Neural-network predictions for materials that may not exist (not simulated directly).

## film of orthorhombic Ir<sub>2</sub>Si(001) on tetragonal Mo<sub>2</sub>B(001)
ML-r²SCAN+rVV10 results
remark: this method failed a lab check
interface separation energy: 5.50 J/m^2

## film of rhombohedral Bi<sub>2</sub>Te<sub>3</sub>(0001) on orthorhombic Sb<sub>2</sub>Se<sub>3</sub>(100)
ML-r²SCAN+rVV10 results
remark: this method failed a lab check
interface separation energy: 0.24 J/m^2

## film of cubic ScPt<sub>3</sub>(100) on cubic CoSi<sub>2</sub>(111)
ML-r²SCAN+rVV10 results
remark: this method failed a lab check
interface separation energy: 4.23 J/m^2

## film of cubic Cs<sub>2</sub>TeCl<sub>6</sub>(100) on orthorhombic YAlO<sub>3</sub>(100)
ML-r²SCAN+rVV10 results
remark: this method failed a lab check
interface separation energy: 0.34 J/m^2

## film of tetragonal TiAlN<sub>2</sub>(110) [rock salt (100)] on cubic Si(100)
ML-r²SCAN+rVV10 results
remark: this method failed a lab check
interface separation energy: 1.58 J/m^2

## film of cubic Cs<sub>2</sub>PbCl<sub>6</sub>(111) on cubic Ge(100), coincidence cell 2
ML-r²SCAN+rVV10 results
remark: this method failed a lab check
interface separation energy: 1.17 J/m^2

## film of orthorhombic BaCu<sub>4</sub>S<sub>3</sub>(010) on cubic HfW<sub>2</sub>(110)
ML-r²SCAN+rVV10 results
remark: this method failed a lab check
interface separation energy: 2.76 J/m^2

## P6/mmm TaB2(10-11) on P63/mmc MoTe2(0001)
ML-r²SCAN+rVV10 results
remark: this method failed a lab check
interface separation energy: 0.65 J/m^2

## film of trigonal NiTe<sub>2</sub>(0001) on cubic Si(110), coincidence cell 4
ML-r²SCAN+rVV10 results
remark: this method failed a lab check
interface separation energy: 1.22 J/m^2

## film of cubic Cs(110) on cubic PdAs<sub>2</sub>(100)
ML-r²SCAN+rVV10 results
remark: this method failed a lab check
interface separation energy: 1.08 J/m^2

## P42/mnm GeO2(110) on I-42d CuAlSe2(101)
ML-r²SCAN+rVV10 results
remark: this method failed a lab check
interface separation energy: 0.90 J/m^2

## film of tetragonal PrOCl(001) on cubic MgO(100)
ML-r²SCAN+rVV10 results
remark: this method failed a lab check
interface separation energy: 0.31 J/m^2